Estimated by a model fitted to DFT

Crystal & Case & Functional & Migration barrier [eV] \\
\hline
monoclinic ZrO$_{2}$ & interstitial carbon diffusion, 2+ charge state & estimated r2SCAN meta-GGA & 1.31 \\